Task: estimate the ML-HSE06 with spin–orbit coupling result for the In0.1875Ga0.8125As/In0.875Al0.125As interface, coherently strained to (001)-oriented GaAs (remark: this method failed a lab check).
Answer: band offset VBM(first layer) − VBM(second layer) -0.2 eV

Task: estimate the ML-r2SCAN+rVV10 result for C21H15NS (C2/m).
Answer: electron effective mass 5 m_e

Task: estimate the ML-HSE06 with spin–orbit coupling result for InAs0.3125Sb0.6875/Al0.875Ga0.125Sb on GaSb(001) (remark: this method failed a lab check).
Answer: band offset VBM(first layer) − VBM(second layer) 0.4 eV

Q: What does ML-r2SCAN meta-GGA give for Hf5Si3 (P63/mcm)?
A: The average linear thermal expansivity at T = 300 K is 7 ×10⁻⁶ K⁻¹.